Values estimated by a neural network for real and hypothetical materials (not first-principles results):

Within ML-r2SCAN meta-GGA, Mg2Cu5Sb2 in P4/mmm is found to have a calculated density of 6.52 g/cm3.